Learned estimates of DFT results for known or invented materials:

Task: estimate the ML-PBEsol+SOC result for Tl2Te in P63/mmc.
Answer: resistivity at 300 K 79 μΩ cm

Q: What does ML-PBEsol+SOC give for monoclinic UScPo$_{3}$ in P2$_{1}$, monoclinic?
A: The resistivity at 300 K is 121 μΩ cm.

Q: What does ML-DFT (r2SCAN) give for orthorhombic Rh$_{6}$AgGa$_{5}$ in Cmmm, orthorhombic?
A: The resistivity at 300 K is 7.2 μΩ cm.

Task: estimate the ML-DFT (r2SCAN) result for Mg12Cu14Ni7As6Pt12 in R-3m.
Answer: resistivity at 300 K 24.3 μΩ cm

Q: What does ML-DFT (r2SCAN) give for Y8TmSn6O in Pbcm?
A: The resistivity at 300 K is 112 μΩ cm.

Q: What does ML-DFT (r2SCAN) give for SrAlC in Cmcm?
A: The resistivity at 300 K is 22.5 μΩ cm.

Q: What does ML-DFT (r2SCAN) give for orthorhombic Sc$_{6}$AlAuC$_{2}$ in Pmm2, orthorhombic?
A: The resistivity at 300 K is 108 μΩ cm.

Task: estimate the ML-DFT (r2SCAN) result for rhombohedral Sc$_{2}$InC in R$\bar{3}$m, rhombohedral.
Answer: resistivity at 300 K 25.2 μΩ cm

Q: What does ML-DFT (PBEsol) give for Li5As4 in C2/m?
A: The resistivity at 300 K is 51 μΩ cm.

Q: What does ML-DFT (PBEsol) give for cubic Mn$_{6}$Co$_{9}$Ge$_{4}$ in Fm$\bar{3}$m, cubic?
A: The resistivity at 300 K is 27.8 μΩ cm.

Q: What does ML-DFT (r2SCAN) give for tetragonal LiCa$_{2}$Zn$_{12}$Ge$_{9}$ in P4/mmm, tetragonal?
A: The resistivity at 300 K is 41.1 μΩ cm.

Task: estimate the ML-PBEsol+SOC result for cubic SbNiSe in P2$_{1}$3, cubic.
Answer: resistivity at 300 K 32.3 μΩ cm